Values estimated by a neural network for possibly hypothetical materials (not calculations):

ML-r2SCAN on a learned potential's paths run on Tl2Bi2Te [R-3m], Te migration by the interstitial mechanism, path: the easiest finished: migration barrier = 0.35 eV